Machine-learning estimates, not calculations

* 3C-SiC, complex of P substituting for Si and a Pd atom occupying a C site: estimated HSE06 defect-pair binding energy for P_Si(+1) + Pd_C(0) → P_Si–Pd_C(+1) 0.79 eV
* cubic Sc2O3, complex of C in place of one O atom and a C_i interstitial: surrogate HSE06 binding energy of the pair in charge state +6 0.61 eV
* 2H-MoS2, nearest-neighbor pair of oxygen in place of one sulfur atom and a Hf_Mo substitution: ML-HSE06 complex binding energy, Hf_Mo(-1) + O_S(0) → Hf_Mo–O_S(-1) 0.51 eV
* ferroelectric orthorhombic HfO2, interstitial Be next to interstitial F: ML-HSE06 charge-conserving binding energy for Be_i(+2) + F_i(-1) → Be_i–F_i(+1) 0.78 eV
* Cu2O, P interstitial, q = +1, cuprite: ML-predicted r2SCAN migration barrier 0.8 eV
* Y2O3 [Ia-3], migration of interstitial F, bixbyite, charge +1: ML-predicted HSE06 energy barrier for diffusion (excluding formation) 2.62 eV
* alpha-Al2O3 [R-3c], Mg on Al's site next to Sn on Al's site: estimated HSE06 binding energy for E_F pinned at mid-gap 0.57 eV
* β-Ga2O3 [C2/m], one P atom in place of a host O atom and Mg on the Ga sublattice on neighbouring sites: surrogate HSE06 charge-conserving binding energy for Mg_Ga(-1) + P_O(+3) → Mg_Ga–P_O(+2) 1.48 eV